Surrogate-model predictions

surrogate r2SCAN+rVV10 predicts that P63/mmc Re(0001) on P42/nmc ZrO2(101) (remark: this method failed a lab check: work of separation) has a work of separation (WoS) of 1.6 J m-2.

surrogate r2SCAN+rVV10 predicts that F-43m AlP(110) on Fd-3m ZnAl2O4(100) has a work of separation (WoS) of 3.3 J m-2.

surrogate r2SCAN+rVV10 predicts that AlP(100) with a BaSrTi$_2$O$_6$(110) [perovskite (100)] overlayer has a work of separation (WoS) of 1.8 J m-2.

surrogate r2SCAN+rVV10 predicts that Zr(0001) with a ZrTe$_2$(0001) overlayer has a work of separation (WoS) of 1.9 J m-2.